Crystal; Method; Remark; Density [g/cm³]
melt-quenched amorphous Ge64Te24Sb12; ML-r2SCAN+rVV10; a learned potential made the glass; 5.5
amorphous Al51Si49 oxynitride with 39% N; ML-r2SCAN+rVV10; a learned potential made the glass; 2.9